- TiMnCo4Zn2 (space group P4/mmm): ML-r2SCAN meta-GGA imaginary dielectric function ε2 (interband only) at 2 eV 24.9